Compound	Method	Remark	Result
Si0.96875Ge0.03125/Si0.5625Ge0.4375 on Ge(001)	ML-HSE06 with spin–orbit coupling	this method failed a lab check	CBO (Si0.5625Ge0.4375 − Si0.96875Ge0.03125) 0.35 eV
MgS1−xTex (x = 0.8125)–Hg0.375Cd0.625Se0.5625Te0.4375 heterointerface on a (001) Cd0.4375Mg0.5625Te substrate	ML-HSE06 with spin–orbit coupling	this method failed a lab check	CBO (Hg0.375Cd0.625Se0.5625Te0.4375 − MgS0.1875Te0.8125) -1.58 eV
Si1−xSnx (x = 0.0625)–Si1−xSnx (x = 0.3125) heterointerface on a (001) Ge substrate	ML-HSE06 with spin–orbit coupling	this method failed a lab check	CBO (Si0.6875Sn0.3125 − Si0.9375Sn0.0625) 0.37 eV
GaAs–In0.75Al0.1875Ga0.0625P heterointerface on a (001) GaAs substrate	ML-HSE06 with spin–orbit coupling	this method failed a lab check	CBO (In0.75Al0.1875Ga0.0625P − GaAs) 0.12 eV
ZnS1−xTex (x = 0.75)–AlxGa1−xAs (x = 0.5625) heterointerface on a (001) In0.375Al0.625As substrate	ML-HSE06 with spin–orbit coupling	this method failed a lab check	CBO (Al0.5625Ga0.4375As − ZnS0.25Te0.75) -0.13 eV
InP0.6875Sb0.3125/Cd0.5Mg0.5Se on InP(110)	ML-HSE06 with spin–orbit coupling	this method failed a lab check	CBO (Cd0.5Mg0.5Se − InP0.6875Sb0.3125) 0.19 eV
MgTe–ZnxCd1−xTe (x = 0.8125) heterointerface on a (001) Zn0.375Cd0.625Te substrate	ML-HSE06 with spin–orbit coupling	this method failed a lab check	CBO (Zn0.8125Cd0.1875Te − MgTe) -0.62 eV
Al0.125Ga0.875As0.6875P0.3125–ZnxCd1−xS (x = 0.5) heterointerface on a (110) GaAs substrate	ML-HSE06 with spin–orbit coupling	this method failed a lab check	CBO (Zn0.5Cd0.5S − Al0.125Ga0.875As0.6875P0.3125) -0.48 eV
HgxZn1−xS (x = 0.5)–GaAs1−xSbx (x = 0.0625) heterointerface on a (001) ZnS0.75Te0.25 substrate	ML-HSE06 with spin–orbit coupling	this method failed a lab check	CBO (GaAs0.9375Sb0.0625 − Hg0.5Zn0.5S) 0.77 eV
In0.3125Ga0.6875As0.375Sb0.625–ZnxCd1−xSe (x = 0.3125) heterointerface on a (001) InAs substrate	ML-HSE06 with spin–orbit coupling	this method failed a lab check	CBO (Zn0.3125Cd0.6875Se − In0.3125Ga0.6875As0.375Sb0.625) -0.08 eV
Al0.1875Ga0.8125N/In0.125Al0.6875Ga0.1875N on Al0.4375Ga0.5625N(0001)	ML-HSE06 with spin–orbit coupling	this method failed a lab check	CBO (In0.125Al0.6875Ga0.1875N − Al0.1875Ga0.8125N) 0.16 eV
In0.0625Al0.3125Ga0.625Sb–In0.25Al0.75As0.4375Sb0.5625 heterointerface on a (001) AlAs0.5Sb0.5 substrate	ML-HSE06 with spin–orbit coupling	this method failed a lab check	CBO (In0.25Al0.75As0.4375Sb0.5625 − In0.0625Al0.3125Ga0.625Sb) 0.02 eV
In0.125Al0.6875Ga0.1875As/Ge on AlAs(001)	ML-HSE06 with spin–orbit coupling	this method failed a lab check	CBO (Ge − In0.125Al0.6875Ga0.1875As) -0.22 eV
InxAl1−xAs (x = 0.875)–AlAs heterointerface on a (001) InP substrate	ML-HSE06 with spin–orbit coupling	this method failed a lab check	CBO (AlAs − In0.875Al0.125As) 0.62 eV
MgTe–CdS heterointerface on a (001) CdTe substrate	ML-HSE06 with spin–orbit coupling	this method failed a lab check	CBO (CdS − MgTe) -1.58 eV
InxGa1−xAs (x = 0.5)–InxGa1−xAs (x = 0.3125) heterointerface on a (110) ZnS0.0625Se0.8125Te0.125 substrate	ML-HSE06 with spin–orbit coupling	this method failed a lab check	CBO (In0.3125Ga0.6875As − In0.5Ga0.5As) 0.03 eV